{"compound": "Cu2S2SeZn", "space_group": "Cmc2_1, no. 36", "system": "(310) facet", "method": "ML-r2SCAN+rVV10", "WF [eV]": 5.84}
{"compound": "HgCd2Te3", "space_group": "Cmc21", "system": "interstitial H, in the growth that favours it most", "method": "ML-r2SCAN+rVV10 with HSE06 band edges", "remark": "further charges may be stable", "formation energy for EF in the middle of the band gap [eV]": 1.60}
{"compound": "P-3m1 CaMg2Bi2(0001) on Fm-3m PbSe(100), fit 2", "method": "ML-r2SCAN+rVV10 with HSE06 band edges", "valence band offset of CaMg2Bi2 with respect to PbSe [eV]": 1.06}
{"compound": "Mg2Pt3Zr", "space_group": "P-3m1, no. 164", "method": "ML-r²SCAN", "shear modulus [GPa]": 33.5}